Surrogate-model predictions

- Fe(110)/CaGeN$_2$(110) interface: estimated r2SCAN+rVV10 (remark: this method failed a lab check: work of separation) work of separation W$_{sep}$ 2.53 J m-2
- Ni$_2$Si(101)/Cr$_2$AlC(0001) interface: estimated r2SCAN+rVV10 work of separation W$_{sep}$ 4.76 J m-2